Machine-learning estimates, not calculations

film of RbAu(110) on CuInSe2(103) by ML-r²SCAN+rVV10 → interface separation energy 0.75 J/m2
Fm-3m TaN(100) on Fd-3m PrMg2(100) by ML-r²SCAN+rVV10 → interface separation energy 2.12 J/m2
film of δ-NbN(100) on ZrS2(0001) by ML-r²SCAN+rVV10 (remark: this method failed a lab check: work of separation) → interface separation energy 1.29 J/m2
film of Ru(0001) on Sr4P2O(101) by ML-r²SCAN+rVV10 (remark: this method failed a lab check: work of separation) → interface separation energy 2.05 J/m2
Sr(111)/MoSi-terminated A15-structured Mo3Si(001) interface by ML-r²SCAN+rVV10 (remark: this method has passed no lab check, and failed one on pairs that react) → work of interfacial separation per unit area 2.03 J/m2
film of ScPd3(100) on Gd3BiO3(100) by ML-r²SCAN+rVV10 (remark: this method failed a lab check: work of separation) → interface separation energy 2.23 J/m2
film of RbLaS2(10-14) on Sr3BiN(110) by ML-r²SCAN+rVV10 → interface separation energy 0.69 J/m2
film of LaZn5(11-21) on OsSb2(010) by ML-r²SCAN+rVV10 (remark: this method failed a lab check: work of separation) → interface separation energy 1.78 J/m2
film of TiAl3(001) on ThS2(100) by ML-r²SCAN+rVV10 (remark: this method failed a lab check: work of separation) → interface separation energy 1.62 J/m2
R32 Ni3Se2(01-12) on Fd-3m LaRh2(100) by ML-r²SCAN+rVV10 → interface separation energy 2.63 J/m2
P6/mmm YB2(10-10) on I4/mmm MoSi2(001) by ML-r²SCAN+rVV10 → interface separation energy 4.24 J/m2
P213 RuGe(100) on I-42m Zr3GeO8(001) by ML-r²SCAN+rVV10 → interface separation energy 1.74 J/m2